Surrogate-model predictions

Formula, Symmetry, System, Theory, Remark, Result
cubic zinc telluride, -, Cl–Al defect pair (Cl_{Te}–Al_{Zn}), ML-estimated HSE06, -, binding energy of the complex for (Al_{Zn}–Cl_{Te})^{0} from Al_{Zn}^{+1} + Cl_{Te}^{-1} (> 0 is attractive) 0.83 eV
polar orthorhombic hafnium oxide, "Pca2_1, no. 29", "vacancy-mediated Fe diffusion on the Hf sublattice, 4- charge state", ML-r2SCAN, -, migration barrier 2.52 eV
c-boron nitride, -, manganese incorporated on the boron sublattice complexed with zinc incorporated on the boron sublattice, surrogate HSE06, -, binding energy of the complex for Fermi energy at mid-gap (> 0 is attractive) 0.36 eV
wurtzite zinc oxide, "P6_3mc, no. 186", Re–Mo defect pair (Re_{Zn}–Mo_{Zn}), ML-estimated HSE06, -, binding energy of the complex for (Mo_{Zn}–Re_{Zn})^{+2} from Mo_{Zn}^{+1} + Re_{Zn}^{+1} (> 0 is attractive) -0.12 eV
bcc tantalum, "Im-3m, no. 229", vacancy-mediated Be diffusion on the Ta sublattice, estimated r2SCAN, -, migration barrier 0.98 eV
wurtzite beryllium oxide, "P6_3mc, no. 186", "Nb interstitial migration, 3+ charge state", ML-predicted r2SCAN, -, migration barrier 2.25 eV
α-quartz silica, -, F–S defect pair (F_{i}–S_{O}), ML-HSE06, shallow levels aren't counted, (+1/0) thermodynamic transition level above the valence band edge 2.8 eV
θ-alumina, "C2/m, no. 12", Si–B defect pair (Si_{O}–B_{Al}), ML-HSE06, -, binding energy of the complex for (B_{Al}–Si_{O})^{-1} from B_{Al}^{0} + Si_{O}^{-1} (> 0 is attractive) 1.33 eV
InGaAs2, P-4m2, "Ru migration by the interstitial mechanism, ordered zinc-blende, charge +4", ML-estimated r2SCAN, -, migration barrier 1.28 eV
molybdenite (molybdenum disulfide), "P6_3/mmc, no. 194", F–Sn defect pair (F_{i}–Sn_{Mo}), estimated HSE06, shallow levels aren't counted, (−2/−3) thermodynamic transition level above the valence band edge 1.07 eV
monoclinic zirconia, -, Na–In defect pair (Na_{Zr}–In_{Zr}), ML-predicted HSE06, shallow levels aren't counted, (−2/−4) thermodynamic transition level below the conduction band edge 3.19 eV
rhombohedral LaAlO3, R-3c, interstitial H next to interstitial Ni, ML-estimated HSE06, shallow levels aren't counted, (+1/−1) thermodynamic transition level above the valence band edge 4.3 eV
wurtzite aluminum nitride, "P6_3mc, no. 186", Ni–Mn defect pair (Ni_{i}–Mn_{Al}), surrogate HSE06, -, binding energy of the complex for Fermi energy at mid-gap (> 0 is attractive) 1.13 eV
β-silicon nitride, "P6_3/m, no. 176", "Cr interstitial migration, neutral charge state", ML-HSE06, -, migration barrier 0.35 eV
diamond (carbon), -, Ga–Bi defect pair (Ga_{C}–Bi_{C}), estimated HSE06, shallow levels aren't counted, (−1/−2) thermodynamic transition level above the valence band edge 4.82 eV
cubic scandium oxide, -, Li–vacancy defect pair (Li_{i}–v_{Sc}), ML-predicted HSE06, -, binding energy of the complex for (v_{Sc}–Li_{i})^{+1} from v_{Sc}^{0} + Li_{i}^{+1} (> 0 is attractive) 1.49 eV
hexagonal lanthanum oxide, "P-3m1, no. 164", "vacancy-mediated Se diffusion on the O sublattice, 2+ charge state", surrogate r2SCAN, -, migration barrier 1.79 eV
zinc-blende GaAs, F-43m, interstitial C next to interstitial H, ML-estimated HSE06, -, binding energy of the complex for neutral pair from neutral constituents (> 0 is attractive) 2.15 eV
cubic yttrium oxide, -, Cu–Sn defect pair (Cu_{i}–Sn_{Y}), estimated HSE06, -, binding energy of the complex for Fermi energy at the conduction band edge (> 0 is attractive) 0.34 eV
tetragonal SrTiO3, I4/mcm, Mg on Sr's site next to interstitial Fe, surrogate HSE06, -, binding energy of the complex for (Mg_{Sr}–Fe_{i})^{+2} from Mg_{Sr}^{0} + Fe_{i}^{+2} (> 0 is attractive) 0.45 eV
rock-salt magnesium oxide, -, Se–Li defect pair (Se_{O}–Li_{Mg}), estimated HSE06, -, binding energy of the complex for Fermi energy at the conduction band edge (> 0 is attractive) 0.37 eV
bixbyite indium oxide, -, In–Re defect pair (In_{i}–Re_{In}), ML-estimated HSE06, -, binding energy of the complex for Fermi energy at mid-gap (> 0 is attractive) -2.41 eV
3C-gallium phosphide, -, Zn–Ta defect pair (Zn_{Ga}–Ta_{Ga}), surrogate HSE06, shallow levels aren't counted, (0/−1) thermodynamic transition level above the valence band edge 1.65 eV
β-gallium oxide, -, Ni–C defect pair (Ni_{i}–C_{O}), ML-predicted HSE06, -, binding energy of the complex for (C_{O}–Ni_{i})^{+6} from C_{O}^{+4} + Ni_{i}^{+2} (> 0 is attractive) -2.17 eV
wurtzite gallium nitride, -, Sr–Sc defect pair (Sr_{Ga}–Sc_{Ga}), surrogate HSE06, shallow levels aren't counted, (+1/0) thermodynamic transition level above the valence band edge 0.29 eV
4H-SiC, P63mc, Al on Si's site next to interstitial N, ML-predicted HSE06, -, binding energy of the complex for (Al_{Si}–N_{i})^{+2} from Al_{Si}^{0} + N_{i}^{+2} (> 0 is attractive) 1.42 eV
tungstenite (tungsten disulfide), "P6_3/mmc, no. 194", Zn–O defect pair (Zn_{W}–O_{S}), ML-estimated HSE06, shallow levels aren't counted, (−1/−2) thermodynamic transition level above the valence band edge 0.69 eV
zircon-type ZrSiO4, "I4_1/amd, no. 141", "Be interstitial migration, 2+ charge state", ML-r2SCAN, -, migration barrier 0.35 eV
zircon-type hafnium silicate, "I4_1/amd, no. 141", "Ru interstitial migration, 4+ charge state", ML-predicted r2SCAN, -, migration barrier 1.51 eV
zinc-blende SiGe, "F-43m, no. 216", "C–Au defect pair (C_{i}–Au_{Ge}), ordered alloy structure", ML-HSE06, shallow levels aren't counted, (0/−1) thermodynamic transition level above the valence band edge 0.39 eV
HZO, "Pc, no. 7", "Zn–Y defect pair (Zn_{Zr}–Y_{Zr}), ordered alloy structure", ML-estimated HSE06, -, binding energy of the complex for (Y_{Zr}–Zn_{Zr})^{+1} from Y_{Zr}^{0} + Zn_{Zr}^{+1} (> 0 is attractive) 0.86 eV
cubic indium phosphide, "F-43m, no. 216", Cr–vacancy defect pair (Cr_{i}–v_{P}), ML-HSE06, shallow levels aren't counted, (+1/0) thermodynamic transition level above the valence band edge 0.92 eV